Estimates, from a fitted model

# ML-estimated thermal conductivity [W/(m K)]; ML-estimated enthalpy of formation [eV/atom]; ML-estimated melting point [K]
EuCsSe2: 1.3 -1.8 1406
Cu2Li3Br7: 1.2 -1.1 617
ScBaRbGe3O9: 1.9 -2.6 1663
Hf0.49Zr0.51SiO4: 10 -3.5 2212
Pt0.9Pd0.1S2: 49 -0.35 1268
Cu3V2Se8: 2.0 -0.49 924
Sc0.4Yb1.6Si2O7: 3.9 -3.5 2131
PrOBiS2: 1.8 -1.8 1459